Machine-learning estimates for real and hypothetical materials.

When YZr₃Zn₁₇Pd₉Pt (P6̄, hexagonal) is calculated with ML-r2SCAN, the ΔHf (incl. SOC) is -0.53 eV atom⁻¹.